Correction: the ML-estimated lowest direct gap of BiAs0.1P0.9O4 is 4.44 electron volts.
As for InCsS₃O₈, its ML-estimated band gap is 4.92 eV.
Specification: ML-estimated highest zone-center phonon frequency of Mg₂As₁.₀₇P₀.₉₃O₇, 1151 cm-1
<!-- ZnYb₄Se₂O₅ ML-estimated band gap: 2.0 eV -->